According to ML-r2SCAN+rVV10, BaPd2Bi2 (space group P-3m1) (remark: without LO-TO splitting) has a highest zone-center phonon of 138 cm-1. According to ML-r2SCAN+rVV10, non-crystalline Si0.49Y0.39B0.12O1.75 (remark: a learned potential made the glass) has a density of 3.56 g/cm³. According to ML-r2SCAN+rVV10, 1L SnSe supported on ZrSiS has a unrelaxed work of separation of 0.39 J/m². At the ML-r2SCAN+rVV10 with HSE06 band edges level, F on S's site in KS3 (space group P-421m) (remark: further charges may be stable) shows a transition level above valence band (+1/0) of 0.50 eV. At the ML-HSE06 level, Si on B's site in Mg2(BO3)F (space group Pnma) (remark: further charges may be stable) shows a transition level above valence band (+1/0) of 3.47 eV. According to ML-r²SCAN, Fe3Mg on amorphous ZrO2 (remark: a learned potential made the glass; this method failed a lab check) has an effective work function of 3.64 eV. According to ML-r2SCAN+rVV10, CdMg3O4 (space group Cmc2_1) has a shear modulus of 41.6 GPa. According to ML-rev-vdW-DF2, PrNHBr (space group P6_3mc) (remark: 4f levels left out) has an estimated band gap of 3.29 eV.